Estimated by a model fitted to DFT

Crystal; Symmetry; System; Theory; Remark; Result
sapphire (Al2O3); -; C–Li defect pair (C_Al–Li_Al); estimated HSE06; -; binding energy of the complex for Fermi energy at the valence band edge (isolated defects minus complex) 0.42 eV
4H-SiC; P6_3mc, #186; F–Na defect pair (F_i–Na_i); ML-estimated HSE06; shallow levels aren't counted; transition level ε(+2/0) measured from the VBM 0.57 eV
wurtzite GaN; -; migration of the Zr_Ga–V_Ga pair, q = -2; ML-estimated HSE06; -; migration barrier 2.46 eV
BAs; F-43m; I migration by the interstitial mechanism, zinc-blende, charge -1; ML-predicted HSE06; -; migration barrier 1.76 eV
monoclinic HfO2; -; Cr–Na defect pair (Cr_i–Na_i); surrogate HSE06; shallow levels aren't counted; transition level ε(+1/0) measured from the VBM 4.58 eV
zinc-blende GaAs; F-43m, #216; C–Ni defect pair (C_As–Ni_i); ML-predicted HSE06; -; binding energy of the complex for Fermi energy at the conduction band edge (isolated defects minus complex) 0.24 eV
zircon-type HfSiO4; -; Cd–Mg defect pair (Cd_Hf–Mg_Si); ML-HSE06; shallow levels aren't counted; transition level ε(0/-1) measured from the VBM 1.05 eV
monoclinic ZrO2; P2_1/c, #14; In–Nb defect pair (In_Zr–Nb_Zr); surrogate HSE06; -; binding energy of the complex for Fermi level at the host's own trapped hole's level (isolated defects minus complex) -0.11 eV
2H-MoS2; P6_3/mmc, #194; Sb–Sc defect pair (Sb_Mo–Sc_Mo); ML-estimated HSE06; -; binding energy of the complex for Fermi energy at the conduction band edge (isolated defects minus complex) -0.71 eV
Si2N2O; Cmc21; Zn on Si's site next to interstitial H; ML-predicted HSE06; -; binding energy of the complex for neutral defects (isolated defects minus complex) 5.1 eV
rutile GeO2; -; C–Cr defect pair (C_O–Cr_i); surrogate HSE06; -; binding energy of the complex for neutral defects (isolated defects minus complex) 3.64 eV
garnet Al5Y3O12; -; Fe interstitial migration, q = +1; ML-HSE06; -; migration barrier 0.49 eV
rhombohedral AlLaO3; -; Nb–Re defect pair (Nb_La–Re_Al); ML-HSE06; -; binding energy of the complex for (Nb_La–Re_Al)^{••••} from Nb_La^{••} + Re_Al^{••} (isolated defects minus complex) -0.19 eV
diamond cubic Si; Fd-3m, #227; Cd–Pt defect pair (Cd_Si–Pt_Si); surrogate HSE06; -; binding energy of the complex for (Cd_Si–Pt_Si)^{×} from Cd_Si^{×} + Pt_Si^{×} (isolated defects minus complex) 1.73 eV
ZnGaInO4; P2/m, #10; Sb–Ti defect pair (Sb_In–Ti_Ga), ordered alloy; estimated HSE06; -; binding energy of the complex for neutral defects (isolated defects minus complex) -0.52 eV
α-SnO; -; Mo–F defect pair (Mo_Sn–F_i); ML-predicted HSE06; shallow levels aren't counted; transition level ε(+1/0) measured from the VBM 0.58 eV
wurtzite ZnO; -; Lu–Cl defect pair (Lu_Zn–Cl_i); ML-predicted HSE06; -; binding energy of the complex for (Lu_Zn–Cl_i)^{••} from Lu_Zn^{•} + Cl_i^{•} (isolated defects minus complex) -0.38 eV
cubic Y2O3; Ia-3; Ge on Y's site next to Se on O's site; ML-predicted HSE06; shallow levels aren't counted; transition level ε(-1/-2) measured from the VBM 5.09 eV
zinc-blende GaP; F-43m, #216; La–Si defect pair (La_Ga–Si_Ga); surrogate HSE06; -; binding energy of the complex for Fermi energy at the conduction band edge (isolated defects minus complex) 0.16 eV
2H-WSe2; -; Li–N defect pair (Li_W–N_Se); ML-HSE06; -; binding energy of the complex for (Li_W–N_Se)′′ from Li_W′ + N_Se′ (isolated defects minus complex) 0.05 eV
rutile SnO2; -; Ca–La defect pair (Ca_Sn–La_Sn); ML-estimated HSE06; -; binding energy of the complex for neutral defects (isolated defects minus complex) 1.4 eV
zinc-blende ZnSe; F-43m, #216; In–Ti defect pair (In_Zn–Ti_Zn); estimated HSE06; shallow levels aren't counted; transition level ε(+3/+2) measured from the VBM 0.62 eV
β-Si3N4; P6_3/m, #176; C–Se defect pair (C_N–Se_N); surrogate HSE06; shallow levels aren't counted; transition level ε(+2/+1) measured from the VBM 0.72 eV
HfZrO4; Pc; C on Hf's site next to Ca on Zr's site, an ordered alloy; estimated HSE06; -; binding energy of the complex for neutral defects (isolated defects minus complex) 1.63 eV
bixbyite In2O3; Ia-3, #206; S–W defect pair (S_O–W_In); ML-estimated HSE06; shallow levels aren't counted; transition level ε(+5/+3) measured from the VBM 0.76 eV
h-BN; P6_3/mmc, #194; Li–O defect pair (Li_B–O_i); ML-estimated HSE06; shallow levels aren't counted; transition level ε(-2/-4) measured from the VBM 4.89 eV
tetragonal TiSrO3; -; S–Si defect pair (S_O–Si_Ti); ML-predicted HSE06; -; binding energy of the complex for (S_O–Si_Ti)^{••••} from S_O^{••••} + Si_Ti^{×} (isolated defects minus complex) 0.75 eV
quartz (SiO2); P3_221, #154; P–Li defect pair (P_Si–Li_i); ML-HSE06; shallow levels aren't counted; transition level ε(+2/0) measured down from the CBM 3.47 eV
A-La2O3; -; Sn–vacancy defect pair (Sn_La–V_La); ML-HSE06; shallow levels aren't counted; transition level ε(-4/-6) measured from the VBM 5.24 eV